Estimates for ideal, clean interfaces

Formula, Method, Remark, Work of separation [J/m²]
TaB2(0001)/PdCu3(111) interface, estimated r²SCAN+rVV10, -, 4.44
BaNbO3(100)/Cu3VSe4(100) interface, estimated r²SCAN+rVV10, this method failed a lab check: work of separation, 1.53
NbAu2(10-10)/BP(100) interface, estimated r²SCAN+rVV10, this method failed a lab check: work of separation, 4.38
P63/mmc Er(0001) on Pbcn Mo2C(111), estimated r²SCAN+rVV10, -, 3.84
BaAg5(0001)/Na(100) interface, estimated r²SCAN+rVV10, -, 1.12
Mo2B(101)/PbSe(110) interface, estimated r²SCAN+rVV10, this method failed a lab check: work of separation, 2.04
Pbcn Mo2C(010) on R-3 MgPdF6(01-12), estimated r²SCAN+rVV10, this method failed a lab check: work of separation, 4.73
P63/mmc Dy(10-10) on R-3m RbErO2(0001), estimated r²SCAN+rVV10, this method failed a lab check: work of separation, 0.32
IrGe(001)/RbO(001) interface, estimated r²SCAN+rVV10, this method failed a lab check: work of separation, 0.52
Ibam Ti6Ge5(010) on P63/mmc Mo2GaC(0001), estimated r²SCAN+rVV10, -, 4.29
Nb2B3(010)/InN(10-10) interface, estimated r²SCAN+rVV10, this method failed a lab check: work of separation, 3.16
P-6m2 NbN(10-10) on Pm-3m HoTl(110), estimated r²SCAN+rVV10, -, 2.46
AlP(111)A/CaF2(111) interface, estimated r²SCAN+rVV10, -, 1.14
HfC(001) (rock salt structure)/Pt(111) interface, estimated r²SCAN+rVV10, "this method has passed no lab check, and failed one on pairs that react", 3.63
WSi2(001)/ScNiBi(110) interface, estimated r²SCAN+rVV10, this method failed a lab check: work of separation, 2.41
Ni2Ge(001)/NbP(101) interface, estimated r²SCAN+rVV10, -, 3.65